Machine-learning estimates, not calculations

I4̄2d CuBS₂ (101) on top of Fm3̄m RbBr (110)
functional: ML-predicted r²SCAN+rVV10
work of separation: 0.47 J/m²

R-3m PtCoO2(01-12) on I4/mcm Co2B(101)
functional: ML-predicted r²SCAN+rVV10
work of separation: 2.97 J/m²

Fm3̄m Au (111) on top of F4̄3m AlAs (111)A
functional: ML-predicted r²SCAN+rVV10
remark: this method failed a lab check: work of separation
work of separation: 1.87 J/m²

P6₃/mmc Sm (0001) on top of Cmcm LaRh (111)
functional: ML-predicted r²SCAN+rVV10
work of separation: 2.01 J/m²